Estimated by a model fitted to DFT

According to estimated HSE06, the 1NN complex of F at a site normally held by N with N at an interstitial site in wurtzite GaN (remark: shallow levels aren't counted) has a thermodynamic +2/+1 level above the valence band of 0.32 eV.
At the ML-estimated HSE06 level, Sr substituting for Hf paired with Sc occupying one Si site at nearest-neighbour distance in hafnon, HfSiO4 shows a binding energy (positive if they attract) (Sc_Si(+1) + Sr_Hf(+1) → Sc_Si–Sr_Hf(+2)) of 0.41 eV.
At the ML-estimated HSE06 level, the nearest-neighbour configuration of the C_N substitutional defect and substitutional Ga on the N site in sinoite (Si2N2O) (remark: shallow levels aren't counted) shows a ε(+1/0) referenced to the valence band edge of 2.03 eV.
At the surrogate HSE06 level, Re on Ga's site next to interstitial O in β-Ga2O3 (remark: shallow levels aren't counted) shows a ε(0/-1) above the valence band maximum of 3.48 eV.
At the surrogate HSE06 level, the 1NN complex of the Ba_Hf substitutional defect with Mo substituting for Hf in monoclinic HfO2 (remark: shallow levels aren't counted) shows a 0/-1 charge-state transition energy above the VBM of 3.15 eV.
At the surrogate r2SCAN level, the I_Pt-V_Pt pair in Pt (fcc) shows a migration barrier of 1.42 eV.
At the ML-estimated r2SCAN level, interstitial Ba in charge state +2 in InGaZnO4 [P2/m] (ordered crystalline) shows a migration energy of 1.39 eV.
At the ML-HSE06 level, C on O's site next to Hf on Ti's site in anatase TiO2 shows a defect-pair binding energy for C_O(+6) + Hf_Ti(0) → C_O–Hf_Ti(+6) of -0.01 eV.
According to ML-predicted HSE06, an interstitial K atom adjacent to interstitial Cu in B4 ZnO has a binding energy (attraction positive) for Cu_i(+2) + K_i(+1) → Cu_i–K_i(+3) of -0.81 eV.
According to ML-HSE06, a complex of Br in place of one O atom and a Hf_Si substitution in α-quartz SiO2 [P3221] (remark: shallow levels aren't counted) has an energy of the +2/+1 transition above the valence band top of 0.4 eV.
At the estimated r2SCAN level, Zr_i in the +2 charge state in SnO [P4/nmm] (tetragonal) shows a migration barrier of 1.06 eV.
According to ML-r2SCAN, Ru in interstitial configuration, q = +2 in zinc-blende ZnS has a migration barrier of 1.2 eV.
At the surrogate HSE06 level, an interstitial vanadium atom neighboring a substitutional S atom in Si shows a pair binding energy for neutral defects (positive means attraction) of 1.65 eV.
At the estimated HSE06 level, the first-neighbour pair formed by W on the Al sublattice and Y substituting for Al in wurtzite AlN (remark: shallow levels aren't counted) shows a (+2/+1) level measured from the valence band maximum of 2.46 eV.
At the ML-HSE06 level, a Li interstitial beside B at a Mo site in 2H-MoS2 [P63/mmc] shows a neutral complex dissociation energy of 2.13 eV.
According to estimated HSE06, the 0 state of interstitially diffusing Pd in GeO2 (rutile) has a migration energy of 0.37 eV.